Output of a DFT surrogate for real and hypothetical materials (not simulated directly)

Calculations on monoclinic C₇H₁₀O₅ (space group P2₁) with ML-r2SCANh yield an electronic permittivity of 2.40.
With ML-HSE, we obtain for monoclinic TcO₃F (pertechnetyl fluoride) (space group P2/c) an electronic permittivity of 3.48.
With ML-HSE, we obtain for hexagonal LuGdO₃ (space group P6₃cm) an electronic permittivity of 3.75.
With ML-r²SCAN, we obtain for Ba2ZrH8 (space group Pnma) an electronic permittivity of 4.48.
With ML-HSE, we obtain for trigonal NiMgFe₄O₈ (space group P3̄1m) an electronic permittivity of 4.96.
Calculations on Na4CaU3O12 (space group Im-3m) with ML-HSE yield an electronic permittivity of 3.63.
Calculations on orthorhombic NiZnBr₂F₂ (space group Cmc2₁) with ML-HSE06, on the structure from r2SCAN yield an electronic permittivity in HSE06 of 3.10.
With ML-HSE, we obtain for monoclinic LiTeF₅ (space group Cc) an electronic permittivity of 2.21.
With ML-r²SCAN, we obtain for monoclinic Fr₂SrCdAt₆ (space group P2₁/c) an electronic permittivity by r2SCAN of 4.24.
With ML-r²SCAN, we obtain for Na3In(PO4)2 (space group C2/m) an electronic permittivity of 2.66.
With ML-HSE, we obtain for tetragonal Sr₄Hf₃O₁₀ (space group I4/mmm) an electronic permittivity of 3.72.
With ML-HSE06, on the structure from r2SCAN+rVV10, we obtain for cubic Cs₂K₄O₃ (space group Fm3̄m) an electronic permittivity in HSE06 of 3.14.